Surrogate-model predictions for materials that may not exist (not simulated directly):

## CdBr2 (R-3m)
ML-HSE06 hybrid DFT results
estimated band gap: 4.00 eV

## F12 Sb2 Zn1 (#5)
ML-r²SCAN+rVV10 results
formation energy: -2.50 eV atom⁻¹

## calcium stannate/PbTi0.5Hf0.5O3 (substrate: SrTiO3(001))
an ML model of a dielectric-dependent hybrid + SOC results
remark: this method failed a lab check
band offset CBM(PbHf0.5Ti0.5O3) − CBM(CaSnO3): -0.29 eV

## iridium(111) in contact with scheelite-type calcium molybdate (001)
ML-r²SCAN+rVV10 results
remark: this method failed a lab check
work of separation W_sep: 0.77 J m⁻²